Neural-network predictions for possibly hypothetical materials (not first-principles results)

- Mn3HfSe6 (manganese hafnium selenide) in P21: ML-r²SCAN (remark: without LO-TO splitting) highest zone-center phonon 252 cm⁻¹
- AlSi2 in I41/amd, (112) surface: ML-r²SCAN surface energy 0.81 J/m²
- PtAuB (platinum gold boride) in P-62m: ML-r²SCAN plasma frequency 4.48 eV
- Nd2Ta2O7Cl2 in C2/m: ML-GW (G0W0@r2SCAN) (remark: 4f levels left out) estimated band gap 5.30 eV
- Zn impurity in Ru at T = 450 K: ML-r²SCAN free energy of segregation to grain boundaries -0.47 eV
- LiCaMoF6 (lithium calcium molybdenum fluoride) in P42nm: ML-r2SCAN+U (remark: without LO-TO splitting) highest zone-center phonon 566 cm⁻¹
- Ho3Co2Ge4 (holmium cobalt germanide) in C2/m, (20-3) facet: ML-r²SCAN work function 3.62 eV
- K3LaV2O8 (potassium lanthanum vanadium oxide) in P-3m1: ML-r²SCAN formation energy -2.76 eV per atom
- CuBSe2 in I-42d, Co on the Cu site: ML-r2SCAN with HSE06 band edges (remark: further charges may be stable) transition level above valence band (+1/0) 0.74 eV
- ZnSiB2P4 in I-4, (211) facet: ML-r²SCAN surface energy 1.33 J/m²
- Ta8Ag in I4/mmm: ML-PBEsol + SOC phonon-limited resistivity at 300 K 34.8 μΩ cm
- CaAg2GeSe4 in Pnma: ML-r²SCAN electron effective mass 0.258 electron masses
- BaZnTi2N4 (barium zinc titanium nitride) in P213: ML-r²SCAN bulk modulus 126 GPa
- Ba2Zn2La2O (barium zinc lanthanum oxide) in P63/mmc, neutral vacant Zn site, in the zinc-rich limit: ML-r2SCAN+rVV10 formation energy 1.05 eV
- Tl6Sb2Pt4PbAu8 in P-3m1: ML-r²SCAN plasma frequency 4.26 eV
- YEuCuS3 (yttrium europium copper sulfide) in Pnma: ML-r²SCAN shear modulus 38.7 GPa
- Tc3Ge2 in P4/nmm: ML-r²SCAN estimated band gap 0.00 eV
- Cs2Y2ZrS6 (cesium yttrium zirconium sulfide) in C2/m: ML-r2SCAN+rVV10 hole mass 0.91 m_e
- B4N4Se3 in P2: ML-r²SCAN static dielectric constant 6.03
- Sm on ZnSe(001): ML-r²SCAN interface energy -3.38 J/m²
- Ga0.3125In0.6875As/In0.1875Ga0.8125As0.4375Sb0.5625 heterostructure, (001) orientation, at the in-plane lattice constant of InP: ML-HSE06 + SOC (remark: this method failed a lab check) hole barrier from the first layer into the second -0.47 eV
- NaSbO3/Ag0.5K0.5TaO3 heterostructure, (001) orientation, at the in-plane lattice constant of KNbO3: an ML model of a dielectric-dependent hybrid + SOC (remark: this method failed a lab check) hole barrier from the first layer into the second -0.67 eV
- ZnSiAsP in Cc: ML-r²SCAN electronic permittivity by r2SCAN 10.1
- C17H12N6O3S2 in C2/c: ML-r2SCAN+rVV10 shear modulus 5.5 GPa